Estimated by a model fitted to DFT

[ML-r2SCAN+rVV10] potassium (110) on top of molybdenum trioxide (100) (remark: this method failed a lab check: a work of adhesion's change between two substrates): work of separation = 2.19 J/m²
[ML-r2SCAN+rVV10] Pmc21 AlInN2(010) [wurtzite (10-10)] on P63mc ZnO(0001)A: work of separation = 2.41 J/m²
[ML-r2SCAN+rVV10] La4O4Se3 (100) (Amm2) with a calcium (111) (Fm-3m) overlayer (remark: this method failed a lab check: work of separation): work of separation = 1.44 J/m²
[ML-r2SCAN+rVV10] aluminum nitride (0001)A (P63mc) with a manganese phosphorus trisulfide (001) (C2/m) overlayer: work of separation = 1.1 J/m²
[ML-r2SCAN+rVV10] R-3m NaN3(11-20) on Fm-3m PbS(100): work of separation = 0.29 J/m²
[ML-r2SCAN+rVV10] magnesium tungstate (010) (P2/c) with a titanium aluminide (101) (P4/mmm) overlayer (remark: this method failed a lab check: work of separation): work of separation = 1.49 J/m²
[ML-r2SCAN+rVV10] Ba2NF (10-14) (R-3m) with a barium titanate (100) (Amm2) overlayer: work of separation = 3.09 J/m²
[ML-r2SCAN+rVV10] Ni2In3 (01-11) (P-3m1) with a niobium tetratelluride (100) (P4/mcc) overlayer: work of separation = 0.98 J/m²